{"compound": "amorphous Zn73Ge27 oxide", "method": "ML-r2SCAN+rVV10", "remark": "a learned potential made the glass", "formation energy relative to the pure elements [eV/atom]": -1.63}
{"compound": "amorphous Nb0.85Si0.15O2.43", "method": "ML-r2SCAN+rVV10", "remark": "a learned potential made the glass", "formation energy relative to the pure elements [eV/atom]": -2.85}
{"compound": "amorphous Co0.76Na0.14P0.1", "method": "ML-r²SCAN", "remark": "a learned potential made the glass", "formation energy relative to the pure elements [eV/atom]": 0.07}
{"compound": "amorphous Se0.51In0.42As0.07", "method": "ML-r2SCAN+rVV10", "remark": "a learned potential made the glass", "formation energy relative to the pure elements [eV/atom]": -0.50}
{"compound": "amorphous Si84Y9B7 oxide", "method": "ML-r2SCAN+rVV10", "remark": "a learned potential made the glass", "formation energy relative to the pure elements [eV/atom]": -3.01}
{"compound": "amorphous Ge0.54As0.29Se0.17", "method": "ML-r2SCAN+rVV10", "remark": "a learned potential made the glass", "formation energy relative to the pure elements [eV/atom]": 0.06}
{"compound": "amorphous Zn0.58Si0.21In0.19Zr0.02O1.33", "method": "ML-r2SCAN+rVV10", "remark": "a learned potential made the glass", "formation energy relative to the pure elements [eV/atom]": -2.03}
{"compound": "amorphous Te0.75Ge0.17S0.08", "method": "ML-r2SCAN+rVV10", "remark": "a learned potential made the glass", "formation energy relative to the pure elements [eV/atom]": 0.05}